Estimates, from a fitted model

# ML-estimated volume modulus [GPa]; ML-estimated Debye temperature [kelvins]; ML-estimated volume per atom [Å³]; ML-estimated heat of formation [eV per atom]; ML-estimated thermal conductivity k [W/mK]
YFeCo₇Cu₆: 153, 370, 12.69, -0.06, 25
CrCuNi: 155, 410, 11.85, 0.03, 27
Nd₄Cr₃O₁₀: 182, 510, 11.90, -3.2, 4.2
MgGe: 54, 350, 20.3, -0.21, 15
Y₆C₅: 97, 360, 17.58, -0.52, 5.0
BaFe(SiO3)2: 84, 430, 13.35, -2.9, 2.2
LiEuF₄: 73, 360, 12.19, -3.9, 3.5
Er₁.₂Fe₀.₈Ir₂O₇: 204, 380, 11.59, -1.9, 5.2
C2/m Ti6Ga5: 124, 420, 16.15, -0.46, 10
NaZn₂HgF₇: 71, 290, 12.63, -2.4, 1.5
N₄Mg: 44.9, 470, 12.23, 0.05, 5.6
Al2Bi4S9: 38.0, 220, 24.0, -0.65, 0.71
PtV2: 237, 380, 14.16, -0.38, 12
LiFe₄P₁₂: 145, 690, 13.58, -0.46, 10
LiLuGe: 70, 330, 18.97, -0.75, 3.1
Zn₀.₈Ni₀.₂Se: 61, 250, 22.0, -0.72, 2.5
YAgSeO₃: 79, 290, 15.37, -1.9, 1.6
C2/m Ca₂Ni(BO₃)₂: 120, 580, 10.54, -2.8, 4.1
TbMnVO0.95F0.05: 116, 350, 15.01, -1.6, 4.2
Co3Yb: 119, 260, 14.24, -0.15, 17
I4mm SrIrGe3: 92, 260, 20.0, -0.55, 19
LiBiTe₂: 30.4, 170, 28.9, -0.54, 0.70
Tb₃FeO₆: 155, 430, 13.46, -3.3, 3.9
Zr₃AlCN: 168, 540, 15.16, -1.2, 16
ErP₂: 90, 360, 19.33, -1.2, 3.3
Dy(AsAl₂)₄: 72, 330, 19.42, -0.40, 11
Zr₂SiO: 168, 450, 15.42, -1.9, 17
HoTmP₂: 96, 340, 21.9, -1.7, 6.8
Rb₂RhO₃: 36.8, 210, 19.30, -1.3, 1.7
Gd₂Au₅Cl₂₁: 15.1, 130, 27.4, -1.0, 1.0
Ti₂Tb₂S₇: 88, 330, 19.76, -1.9, 1.0
Zr₃SiGe₂: 135, 450, 18.15, -1.0, 19